At the ML-r2SCAN level, In solute in Cu at 450 K shows a Gibbs free energy of grain boundary segregation of -0.6 eV.
According to ML-r2SCAN, V solute in Rh at 700 K has a Gibbs free energy of grain boundary segregation of -0.1 eV.
According to ML-r2SCAN, Cl solute in Al at 800 K has a Gibbs free energy of grain boundary segregation of -1.4 eV.
At the ML-r2SCAN level, S solute in Cu at 650 K shows a Gibbs free energy of grain boundary segregation of -1.0 eV.
At the ML-r2SCAN level, Ti solute in Cu at 700 K shows a Gibbs free energy of grain boundary segregation of -0.4 eV.
At the ML-r2SCAN level, Li in Au at 600 K shows a Gibbs free energy of grain boundary segregation of -0.1 eV.
According to ML-r2SCAN, Pb solute in Pd at 550 K has a Gibbs free energy of grain boundary segregation of -0.3 eV.
At the ML-r2SCAN level, Br solute in Al at 400 K shows a Gibbs free energy of grain boundary segregation of -1.7 eV.
At the ML-r2SCAN level, W in Al at 450 K shows a Gibbs free energy of grain boundary segregation of -0.4 eV.
At the ML-r2SCAN level, I solute in Mo at 650 K shows a Gibbs free energy of grain boundary segregation of -1.7 eV.
According to ML-r2SCAN, Ru solute in Al at 700 K has a Gibbs free energy of grain boundary segregation of -0.5 eV.
According to ML-r2SCAN, Sc solute in Rh at 800 K has a Gibbs free energy of grain boundary segregation of -0.4 eV.